Cu13Ba2 (P4/mmm), (210) surface | ML-r2SCAN | surface energy 0.91 J/m²
SiGe (001)/Zr$_2$Ga interface | ML-r2SCAN | interface energy -0.23 J/m²
Y2ScSn2 (P4/mbm) | ML-r2SCAN | bulk modulus 71 GPa
a-Te$_{60}$Se$_{22}$Si$_{12}$Sb$_6$ | ML-r²SCAN+D3 (remark: a learned potential made the glass) | estimated gap without tail states 1.11 eV
Hf$_4$IO(100) slab (P2$_1$/c, #14) | ML-r2SCAN | work function 3.65 eV
CrO$_8$P$_2$Sb (P2$_1$/m, #11) | ML-r2SCAN | bulk modulus 46.7 GPa
AlMn$_5$Ni$_3$V$_{15}$(132) slab (Pmm2, #25) | ML-r2SCAN | surface energy 2.55 J/m²
AlP/In$_x$Al$_{1-x}$As (x = 0.625) heterojunction grown on GaAs(001) | ML-HSE06+SOC (remark: this method failed a lab check) | electron barrier from the first layer into the second 0.24 eV